Estimates for ideal, clean interfaces

Crystal, Method, Remark, Result
Ag3PS4 (100) [Pmn21] grown on BaSiF6 (11-20) [R-3m], ML-estimated r2SCAN+rVV10, -, work of separation per unit area 0.2 J m⁻²
TiN (100) [Fm-3m] grown on SnF3 (100) [Fm-3m], ML-estimated r2SCAN+rVV10, this method failed a lab check: work of separation, work of separation per unit area 1 J m⁻²
Sr2NBr (10-14) [R-3m] grown on Sr2Sn (001) [Pnma], ML-estimated r2SCAN+rVV10, -, work of separation per unit area 0.7 J m⁻²
Nb21S8 (100) [I4/m] grown on MoP (10-11) [P-6m2], ML-estimated r2SCAN+rVV10, -, work of separation per unit area 3.8 J m⁻²
RuB2 (100) [Pmmn] grown on YF3 (010) [Pnma], ML-estimated r2SCAN+rVV10, this method failed a lab check: work of separation, work of separation per unit area 0.5 J m⁻²
YB12 (100) [Fm-3m] grown on CaO (100) [Fm-3m], ML-estimated r2SCAN+rVV10, this method failed a lab check: work of separation, work of separation per unit area 0.9 J m⁻²
Ni3Si (100) [Pm-3m] grown on NaCl (100) [Fm-3m], ML-estimated r2SCAN+rVV10, this method failed a lab check: work of separation, work of separation per unit area 0.7 J m⁻²
MoN (10-10) [P63mc] grown on TmMg (100) [Pm-3m], ML-estimated r2SCAN+rVV10, -, work of separation per unit area 3.6 J m⁻²
MoS2 (0001) [R3m] grown on Na2O (110) [Fm-3m], ML-estimated r2SCAN+rVV10, -, work of separation per unit area 0.4 J m⁻²
Au(111) on W5Si3(101) (W5Si3 structure), ML-estimated r2SCAN+rVV10, "this method has passed no lab check, and failed one on pairs that react", interface separation energy 2.8 J m⁻²
V2C (010) [Pbcn] grown on ThRh3 (111) [Pm-3m], ML-estimated r2SCAN+rVV10, -, work of separation per unit area 4.3 J m⁻²
AuZn (111) [Pm-3m] grown on MnGa (001) [P4/mmm], ML-estimated r2SCAN+rVV10, -, work of separation per unit area 3 J m⁻²